# Neural-network predictions for real and hypothetical materials

HgY4Te3 in I4/mmm
functional: ML-r2SCAN
incompressibility: 62 GPa

TiThMgBaO6 in Pc
functional: ML-r2SCAN
modulus of rigidity: 79 GPa